Properties predicted by machine learning for possibly hypothetical materials (not simulated directly)

When the RuO2(110)–single-layer GaTe interface is calculated with ML-r2SCAN+rVV10 with HSE06 band edges (remark: this method failed a lab check), the Ec − EF at the interface is 1.40 eV.